# Estimates from a network trained on simulations for real and hypothetical materials

We ran ML-DFT (r2SCAN) on Rh₂In₃ in P3̄m1, no. 164 and found that its E_ZPE is 23.4 meV per atom.
When MgB₂ on ZnO (0001̄) is calculated with ML-r2SCAN with HSE06 band edges (remark: this method failed a lab check), the hole injection barrier is 2.62 eV.
We ran ML-r2SCANh on GaAlS₃ in Pna2₁, no. 33 and found that its total magnetic moment per atom is 0.000 μB per atom.
We ran ML-DFT (r2SCAN) on Ba5Re3O15Br in P63cm (at 300 K) and found that its four-phonon percentage of the total scattering rate of heat-carrying phonons is 13.4.